Compound	Symmetry	System	Theory	Remark	Result
Ag2GaAlS4	I-4, no. 82	substitutional cadmium impurity at the silver site	ML-r2SCAN with HSE06 band edges	further charges may be stable	transition level above valence band (+1/0) 2.7 eV
Mg3Se2S	Cc, no. 9	-	ML-HSEsol	-	predicted band gap 3.8 eV
N-terminated diamond(111) covered by Pd2Si	-	-	ML-r2SCAN with HSE06 band edges	this method failed a lab check	electron barrier 0.8 eV
Cu3PS4	Pmn21	interstitial C, in the growth that favours it most	ML-r2SCAN with HSE06 band edges	further charges may be stable	formation energy with Fermi level in mid gap 3.5 eV
K3Cr3TiO8 (01-18) surface	R-3m, no. 166	from the bulk band edges	ML-HSE06	-	ionization energy 4.6 eV
Fe2CrO6	I-42m, no. 121	-	ML-r2SCAN	without LO-TO splitting	highest zone-center phonon 927 cm⁻¹
amorphous As13S70Te17	-	-	ML-HSE06	a learned potential made the glass	predicted gap without tail states 2.1 eV
Al15Cr6Fe71Ni8 metallic glass	-	-	ML-r2SCAN	a learned potential made the glass; the modulus is about 15% above a fully relaxed glass's	Young's modulus 139 GPa
Ba5AsCo5	C2/m, no. 12	-	ML-r2SCAN+rVV10	-	plasma frequency 1.5 eV
a-Ge13Se52Sr26Te9	-	-	ML-r2SCAN with HSE06's shift	a learned potential made the glass; this method failed a lab check	predicted Tauc gap 1.9 eV
Sr3CaAu6Sn4	R-3m, no. 166	-	ML-r2SCAN	-	shear modulus 21 GPa
La4Al2O9 (20-1) surface	C2/m, no. 12	-	ML-r2SCAN	-	ionization energy 5.4 eV
Ca3Be2Zn4As6	Cc	Be on Ca's site, in the growth that favours it most	ML-r2SCAN+rVV10 with HSE06 band edges	further charges may be stable	formation energy with Fermi level in mid gap 1.1 eV
Ag2CuF4	I4/mmm, no. 139	-	ML-r2SCAN	-	predicted band gap 0.5 eV
a-Se22Si42Ti36	-	-	ML-r2SCAN	a learned potential made the glass	static dielectric constant 17
a-Si0.39Ta0.27Mg0.26Ti0.08OxNy (N/(N+O) = 0.4)	-	-	ML-r2SCAN	a learned potential made the glass	predicted gap with tail states 2.4 eV